Estimates for ideal, clean interfaces

compound, functional, remark, result
Cu3Au(111)/NaTaO3(010) (orthorhombic perovskite structure), ML-estimated r2SCAN+rVV10, this method failed a lab check: a work of adhesion's change between two substrates, separation work 0.6 J m-2
P63/mmc Mg(0001) on Fd-3m LaRu2(110), ML-estimated r2SCAN+rVV10, -, ideal work of separation (W_sep) 2.4 J m-2
Cu(111)/ZrO2(210) (polar orthorhombic hafnia structure), ML-estimated r2SCAN+rVV10, this method failed a lab check: a work of adhesion's change between two substrates, separation work 1.1 J m-2
TiAl(101)/Bi2O3(010) (bismite structure), ML-estimated r2SCAN+rVV10, this method failed a lab check: a work of adhesion's change between two substrates, separation work 1.7 J m-2